Estimated by a model fitted to DFT

Task: estimate the surrogate r2SCAN+rVV10 result for a GeO2(100) [P4_2/mnm]/GaO2H(100) [Pnma] junction.
Answer: work of separation 2.02 J/m²

Q: What does surrogate r2SCAN+rVV10 give for Pm-3m LiTl(111) on P63/mmc Ru(10-11)?
A: The work of separation is 2.74 J/m².

Task: estimate the surrogate r2SCAN+rVV10 result for a SrTl(111) [Pm-3m]/TiGa3(101) [I4/mmm] junction.
Answer: work of separation 1.9 J/m²

Q: What does surrogate r2SCAN+rVV10 give for P63/mcm Hf5Ge3(10-10) on I-42m V3S(100)?
A: The work of separation is 3.95 J/m².

Q: What does surrogate r2SCAN+rVV10 give for a BaNb4O6(001) [P4/mmm]/TiC(100) [Fm-3m] junction?
A: The work of separation is 2.81 J/m².

Q: What does surrogate r2SCAN+rVV10 give for a NbTe4(111) [P4/mcc]/MoO2(100) [P4_2/mnm] junction?
A: The work of separation is 0.47 J/m².

Q: What does surrogate r2SCAN+rVV10 give for an AgInS2(110) [I-42d]/GeTe(100) [Fm-3m] junction?
A: The work of separation is 0.61 J/m².

Task: estimate the surrogate r2SCAN+rVV10 result for a Cu(111) [Fm-3m]/BaBr2(100) [Pnma] junction (remark: this method failed a lab check: work of separation).
Answer: work of separation 0.5 J/m²

Task: estimate the surrogate r2SCAN+rVV10 result for a Ti5Se4(100) [I4/m]/Cu15Si4(110) [I-43d] junction.
Answer: work of separation 1.36 J/m²

Q: What does surrogate r2SCAN+rVV10 give for P63/mmc Be(0001) on Pnma Ca2Si(100) (remark: this method failed a lab check: work of separation)?
A: The work of separation is 1.28 J/m².

Q: What does surrogate r2SCAN+rVV10 give for a Pd3S(110) [Cmcm]/HgPo(110) [Fm-3m] junction?
A: The work of separation is 2.15 J/m².

Q: What does surrogate r2SCAN+rVV10 give for an InGaSb2(001) [P-4m2] [zincblende (100)]/ZnSe2(100) [Pa-3] junction?
A: The work of separation is 0.61 J/m².

Q: What does surrogate r2SCAN+rVV10 give for P63/mmc Dy(10-10) on P43212 SiO2(101) (remark: this method failed a lab check: work of separation)?
A: The work of separation is 3.09 J/m².

Q: What does surrogate r2SCAN+rVV10 give for C2/m AlNbO4(110) on I-42d CuGaS2(101)?
A: The work of separation is 0.49 J/m².

Q: What does surrogate r2SCAN+rVV10 give for a SnF3(100) [Fm-3m]/PbS(100) [Fm-3m] junction?
A: The work of separation is 0.25 J/m².

Q: What does surrogate r2SCAN+rVV10 give for a MgSb2O6(001) [P4_2/mnm]/ZrSe2(0001) [P-3m1] junction?
A: The work of separation is 0.35 J/m².

Q: What does surrogate r2SCAN+rVV10 give for a W(110) [Im-3m]/Nb3Te(111) [Pm-3n] junction?
A: The work of separation is 4.25 J/m².

Q: What does surrogate r2SCAN+rVV10 give for Y(0001)/YOF(0001) (rhombohedral oxyfluoride structure) (remark: this method failed a lab check: a work of adhesion's change between two substrates)?
A: The work of separation is 0.85 J/m².

Task: estimate the surrogate r2SCAN+rVV10 result for a GaP(110) [F-43m]/BiO2(100) [C2/c] junction.
Answer: work of separation 0.41 J/m²

Q: What does surrogate r2SCAN+rVV10 give for an InSe(0001) [R3m]/Be2C(111) [Fm-3m] junction?
A: The work of separation is 0.32 J/m².

Task: estimate the surrogate r2SCAN+rVV10 result for a MoO2(001) [P4_2/mnm]/GeAsSe(001) [Pnna] junction (remark: this method failed a lab check: work of separation).
Answer: work of separation 0.89 J/m²

Q: What does surrogate r2SCAN+rVV10 give for Pb(001) on B-ended W2B(001) (CuAl2 structure) (remark: this method has passed no lab check, and failed one on pairs that react)?
A: The work of separation is 1.43 J/m².

Task: estimate the surrogate r2SCAN+rVV10 result for a SrO2(001) [I4/mmm]/CaHCl(001) [P4/nmm] junction.
Answer: work of separation 0.25 J/m²

Task: estimate the surrogate r2SCAN+rVV10 result for a Ca4Bi2O(001) [I4/mmm]/ZnF2(100) [P4_2/mnm] junction.
Answer: work of separation 1.06 J/m²